Estimates, from a fitted model

# ML-estimated S-wave velocity [m/s]; ML-estimated bulk modulus [GPa]; ML-estimated linear thermal expansion coefficient [10⁻⁶/K]
Si0.05Ge0.95C1.017B0.015 5238 180 3.6
LuCo0.07Ni0.93Sb (F-43m) 2575 110 11.2
NiTi2O5 4192 180 9.2
GdH3Br2 1768 28 23.5
Al0.95Ga0.05As0.5Sb0.5 2930 66 4.7
DyAs12Ru4 2997 140 9.1
Lu2Cu0.25Zn0.75O4 2741 150 7.5
Li3TbSb2 2554 45 18.6
MgAgP 2729 76 17.2
Cu2In0.06Ge0.94S3 2600 70 9.3
La6Ni2Sc 1498 36 13.0
La0.0672Zr1.0528As0.9Ir0.98 2525 180 8.2
Ag3TaS4 1385 24 14.0